# Machine-learning estimates for possibly hypothetical materials (not calculations)

The (10-11) face of platinum phosphide (Pt3P4) (space group No. 166) was studied in ML-RPBE, where its adsorption energy of Cl by RPBE equals -0.47 eV.